README: all listed values are machine-learned estimates of what the stated method would give and should not be cited as calculations or measurements. Some random noise has been added.

If ML-predicted r2SCAN is used for the Al(111)/TaB(101) (CrB structure) interface after the addition of a sheet density of 9.3e14 H atoms per cm² (remark: not checked against measurements), the resulting relaxed work of separation (cost per unit area of detaching the film, with the impurity on the more favourable face) is 1.31 J/m².
For a system consisting of the Cu(001)/V-ended 211 MAX-type V2AlC(0001) stack with 1.2e15 atoms/cm² of S between the layers (remark: this method has passed no lab check, and failed one on pairs that react), the ML-predicted r2SCAN+rVV10 work of separation (relaxed, with the impurity staying on whichever surface gives the lower energy) is about 1.50 J/m².
Note that the ML-predicted r2SCAN work of separation (relaxed separated slabs minus the joined interface, per unit area, with the impurity on its preferred side) for the Fe(110)/BaO-ended cubic perovskite-type BaTiO3(001) interface with 8.4 Cl atoms per square nanometre (remark: not checked against measurements) is 0.02 J/m2.
With exchange and correlation described by ML-predicted r2SCAN+rVV10, the film-substrate work of separation (including relaxation, with the impurity remaining on the surface where it is more stable) for the interface between In(101) and MgB2(10-11) (aluminium diboride structure) containing 10.4 Cl atoms per square nanometre (remark: this method has passed no lab check, and failed one on pairs that react) is 0.4 J/m2.
Evaluating the work of separation after relaxation for a layer of Ag(001) on a substrate of rock salt-type ZrN(001) with 5.7 atoms/nm² of Zr sandwiched between them (remark: not checked against measurements) with ML-predicted r2SCAN gives about 2.0 J/m².
